Surrogate-model predictions

With estimated r2SCAN+rVV10, we obtain for I41/a CaWO4(001) on R-3c LaAlO3(01-12) a work of separation of 1.42 J/m^2. Calculations on a film of CsCl-type LiTl(110) on orthorhombic Nb₂B₃(010) with estimated r2SCAN+rVV10 yield a work of separation of 2.24 J/m^2. With estimated r2SCAN+rVV10, we obtain for Fm-3m NiSi2(110) on Fm-3m PtSn2(111) a work of separation of 1.27 J/m^2. Calculations on a film of hexagonal Mg(101̄0) on L-Mg₂NF(100) with estimated r2SCAN+rVV10 (remark: this method failed a lab check: work of separation) yield a work of separation of 0.92 J/m^2. With estimated r2SCAN+rVV10, we obtain for P4132 Ta3Al2C(100) on I4/mmm Sr4As2O(001) (remark: this method failed a lab check: work of separation) a work of separation of 1.91 J/m^2. With estimated r2SCAN+rVV10, we obtain for a film of orthorhombic Hf₃AlN(021) on α-Th(100) a work of separation of 2.98 J/m^2. With estimated r2SCAN+rVV10, we obtain for a film of orthorhombic TlAgTe(001) on rhombohedral RbSmSe₂(101̄4) a work of separation of 0.56 J/m^2. Calculations on a film of L12 ScRh₃(111) on bcc Li(111) with estimated r2SCAN+rVV10 yield a work of separation of 2.32 J/m^2. Calculations on a film of hexagonal ZnS(101̄0) on rhombohedral KLaO₂(0001) with estimated r2SCAN+rVV10 yield a work of separation of 0.3 J/m^2. With estimated r2SCAN+rVV10, we obtain for a film of rhombohedral NaInS₂(101̄4) on trigonal Nd₂O₂Se(011̄1) a work of separation of 0.88 J/m^2. Calculations on Pm-3m PbTiO3(100) on Immm LiC(011) with estimated r2SCAN+rVV10 yield a work of separation of 1.36 J/m^2. Calculations on a film of tetragonal VNi₃(101) on cubic KBr(110) with estimated r2SCAN+rVV10 (remark: this method failed a lab check: work of separation) yield a work of separation of 0.64 J/m^2. Calculations on a film of hexagonal Ti(0001) on rhombohedral Bi₄Te₃(101̄4) with estimated r2SCAN+rVV10 (remark: this method failed a lab check: work of separation) yield a work of separation of 2.63 J/m^2. Calculations on Immm K2PtS2(001) on I4/mmm OsAl2(001) with estimated r2SCAN+rVV10 yield a work of separation of 0.33 J/m^2. Calculations on a film of hexagonal Sr(0001) on orthorhombic Rb₂S₃(110) with estimated r2SCAN+rVV10 (remark: this method failed a lab check: work of separation) yield a work of separation of 1.92 J/m^2. With estimated r2SCAN+rVV10, we obtain for C2/m Nb2Se(001) on I-42d CuInSe2(110) (remark: this method failed a lab check: work of separation) a work of separation of 0.72 J/m^2. With estimated r2SCAN+rVV10, we obtain for a film of orthorhombic SrNbO₃(100) on columbite CaNb₂O₆(100) (remark: this method failed a lab check: work of separation) a work of separation of 1.83 J/m^2. With estimated r2SCAN+rVV10, we obtain for a film of hexagonal Re(101̄0) on tetragonal BaTiO₃(100) (remark: this method failed a lab check: work of separation) a work of separation of 2.61 J/m^2. With estimated r2SCAN+rVV10, we obtain for a film of hexagonal LaGa₂(101̄2) on tetragonal NbPd₃(001) a work of separation of 2.94 J/m^2. Calculations on a film of tetragonal XeIF₇(001) on orthorhombic Bi₂TeO₆(010) with estimated r2SCAN+rVV10 yield a work of separation of 0.37 J/m^2. With estimated r2SCAN+rVV10, we obtain for a film of rhombohedral Pt₂Te₃(0001) on cubic K₂PtCl₆(111) (remark: this method failed a lab check: work of separation) a work of separation of 0.3 J/m^2. With estimated r2SCAN+rVV10, we obtain for a film of hexagonal Ti₂InN(101̄0) on CsCl-type SmRh(110) a work of separation of 2.07 J/m^2. With estimated r2SCAN+rVV10, we obtain for Fm-3m Ni(111) on F-43m YNiSb(110) (remark: this method failed a lab check: work of separation) a work of separation of 2.83 J/m^2. With estimated r2SCAN+rVV10, we obtain for a film of tetragonal Hf₃Te₂(001) on tetragonal Sr₃Ti₂O₇(001) (remark: this method failed a lab check: work of separation) a work of separation of 0.38 J/m^2.